Surrogate-model predictions for known or invented materials:

With ML-HSE06 with spin–orbit coupling, we obtain for a Si/Ga0.125Al0.875As heterostructure grown on Si0.84375Ge0.15625(110) (remark: this method failed a lab check) a band offset VBM(Si) − VBM(Al0.875Ga0.125As) of 0.03 eV.